# ML estimates for materials that may not exist

We ran ML-r²SCAN+U and HSE06 on rubidium manganese fluoride (Rb3Mn2F7) (I4/mmm) and found that its electronic zero-frequency reflectivity R(0) is 0.0360. We ran ML-HSE06 on Ba2FeH6 (Fm-3m) and found that its electronic zero-frequency reflectivity R(0) is 0.107.